Estimated by a model fitted to DFT

compound; space group; case; method; remark; result
3C-SiC; F-43m; complex of Te occupying one C site and a single P atom replacing Si at nearest-neighbour separation; ML-estimated HSE06; -; binding energy in the neutral charge state -0.16 eV
monoclinic HfO2; -; B atom at an interstitial site carrying total charge -1; ML-estimated HSE06; -; migration barrier 1.71 eV
monoclinic ZrO2; P21/c; N_O-Re_Zr complex; ML-HSE06; -; charge-neutral pair binding energy 2.85 eV
Si; -; As in interstitial configuration in the 0 charge state, diamond-cubic; ML-estimated r2SCAN; -; long-range migration barrier 0.26 eV
GaN; -; Li substituting Ga and migrating via a Ga vacancy [-5], wurtzite; surrogate HSE06; -; activation energy for migration 1.92 eV
α-Al2O3; -; N atom at an interstitial site beside Zn replacing an Al atom; estimated HSE06; shallow levels aren't counted; transition level above valence band (0/-1) 3.39 eV
low quartz (SiO2); -; Li_Si-Re_Si complex; estimated HSE06; -; energy released by the reaction Li_Si(-3) + Re_Si(+1) → Li_Si–Re_Si(-2) 3.35 eV
monoclinic Ga2O3; -; I on O's site next to interstitial Ga; ML-estimated HSE06; shallow levels aren't counted; (+4/+2) level measured from the valence band maximum 3.23 eV